Machine-learning estimates, not calculations

{"formula": "baddeleyite-type HfO2", "case": "N_i defect and an interstitial F atom side by side", "xc": "ML-HSE06", "remark": "shallow levels aren't counted", "transition level above valence band (-2/-4) [eV]": 3.9}